Surrogate-model predictions

According to ML-predicted r²SCAN+rVV10, Fm-3m ZrC(100) on Fm-3m SrS(100) (remark: this method failed a lab check: work of separation) has a W_sep of 0.61 J/m2.
According to ML-predicted r²SCAN+rVV10, an orthorhombic CaPtO3(110)/monoclinic LiTa3O8(110) stack has a W_sep of 1.93 J/m2.
According to ML-predicted r²SCAN+rVV10, Cmmm BiTi8O7(010) on I4/mcm Ta2Ni(101) has a W_sep of 3.16 J/m2.
At the ML-predicted r²SCAN+rVV10 level, C2/m Pt3Si(110) on Fm-3m LaSb(100) shows a W_sep of 2.19 J/m2.
At the ML-predicted r²SCAN+rVV10 level, P63/mmc Ti2GaC(0001) on Cmcm HfTe5(021) shows a W_sep of 2.66 J/m2.
At the ML-predicted r²SCAN+rVV10 level, P4/mmm CuAu(101) on I4/mcm Co2B(110) shows a W_sep of 3.44 J/m2.
According to ML-predicted r²SCAN+rVV10, a tetragonal In(101)/rhombohedral Bi(01-12) stack has a W_sep of 0.75 J/m2.
According to ML-predicted r²SCAN+rVV10, an orthorhombic Zn2PN3(100)/orthorhombic PtF4(010) stack has a W_sep of 1.31 J/m2.
At the ML-predicted r²SCAN+rVV10 level, a tetragonal Pt2Si(112)/cubic ZrRu(111) stack shows a W_sep of 4.01 J/m2.
At the ML-predicted r²SCAN+rVV10 level, a tetragonal TiAl3(101)/orthorhombic CaH2(001) stack (remark: this method failed a lab check: work of separation) shows a W_sep of 1.2 J/m2.
At the ML-predicted r²SCAN+rVV10 level, a rhombohedral Ca2AsI(10-11)/cubic AlP(110) stack shows a W_sep of 0.53 J/m2.
At the ML-predicted r²SCAN+rVV10 level, an orthorhombic Cu3Al(100)/hexagonal AuSn(0001) stack shows a W_sep of 2.39 J/m2.